Estimates, from a fitted model

Columns: ML-estimated melting point [K]; ML-estimated thermal conductivity λ [W/(m K)]; ML-estimated Vickers hardness [GPa]; ML-estimated Debye temperature [K]
LuGa<sub>2</sub>: 1547 21.2 3.33 280
Ca<sub>0.42</sub>Sr<sub>0.58</sub>F<sub>2</sub> (No. 225): 1575 4.20 1.55 410
CrSi<sub>1.8</sub>Ga<sub>0.2</sub>: 1588 8.0 10.1 750
Dy<sub>4</sub>AlAgS<sub>8</sub>: 1608 0.96 4.43 280
Rh<sub>3</sub>Si: 1742 13.6 7.0 370
KBa<sub>3</sub>Br<sub>7</sub>: 1025 0.65 0.432 160
VRhPt: 1901 30.3 3.85 400
BaMg<sub>3</sub>Cl<sub>8</sub>: 930 1.25 0.94 250